Neural-network predictions for real and hypothetical materials (not first-principles results).

Within ML-r²SCAN, IrAs₂ [P2₁/c] is found to have a lattice contribution to the thermal conductivity at 300 K (directional average, single isotope per element, r2SCAN + BTE) of 31 W/m·K.

SrAu2Se4 [I41/a] (at 300 K) was studied in ML-r²SCAN, where its isotopically pure lattice thermal conductivity equals 4 W/m·K.

Within ML-r²SCAN, Cd₄Se₃S [Pmn2₁] (temp. 300 K) is found to have an isotopically pure lattice thermal conductivity of 6 W/m·K.

Within ML-r²SCAN, HfNb₂ON₄ [Cmc2₁] is found to have a lattice contribution to the thermal conductivity at 300 K (directional average, single isotope per element, r2SCAN + BTE) of 12 W/m·K.

GeSiSb₂ [R3m] (temperature: 300) was studied in ML-r2SCAN+D4, where its lattice contribution to the thermal conductivity at 300 K (directional average, single isotope per element, r2SCAN + BTE) equals 24 W/m·K.

Bi7TaO16 [P-1] (temperature: 300) was studied in ML-r²SCAN, where its lattice contribution to the thermal conductivity at 300 K (directional average, single isotope per element, r2SCAN + BTE) equals 1.6 W/m·K.

Within ML-r2SCAN+rVV10, P₂₈S₅ [Aea2] is found to have a lattice contribution to the thermal conductivity at 300 K (directional average, single isotope per element, r2SCAN + BTE) of 3.2 W/m·K.

Within ML-r²SCAN, SrV₃Au₃O₁₀ [Pc] (temperature: 300) is found to have a lattice contribution to the thermal conductivity at 300 K (directional average, single isotope per element, r2SCAN + BTE) of 1.0 W/m·K.

Within ML-r²SCAN, Hg₂GeO₄ [Cmc2₁] is found to have a lattice contribution to the thermal conductivity at 300 K (directional average, single isotope per element, r2SCAN + BTE) of 1.6 W/m·K.

Ra₂ZnSbP [P2₁/m] (temp. 300 K) was studied in ML-r2SCAN+rVV10, where its isotopically pure lattice thermal conductivity equals 1.5 W/m·K.

Within ML-r²SCAN, K₄Na₆Ag₅As₅ [Cmcm] is found to have a lattice contribution to the thermal conductivity at 300 K (directional average, single isotope per element, r2SCAN + BTE) of 0.8 W/m·K.

Zn(IO₄)₂ [C2/c] was studied in ML-r2SCAN+rVV10, where its lattice contribution to the thermal conductivity at 300 K (directional average, single isotope per element, r2SCAN + BTE) equals 2.3 W/m·K.

BaNiS₂ [Cmcm] (temp. 300 K) was studied in ML-r2SCAN+rVV10, where its isotopically pure lattice thermal conductivity equals 2.6 W/m·K.

Within ML-r²SCAN, LiBeBO3 [P-1] (at 300 K) is found to have an isotopically pure lattice thermal conductivity of 21 W/m·K.

Ca₂CeSbO₆ [C2/m] (temp. 300 K) was studied in ML-r2SCAN+U, where its isotopically pure lattice thermal conductivity equals 4 W/m·K.

Within ML-r2SCAN+rVV10, RbNaS [P4/nmm] is found to have a lattice contribution to the thermal conductivity at 300 K (directional average, single isotope per element, r2SCAN + BTE) of 2.0 W/m·K.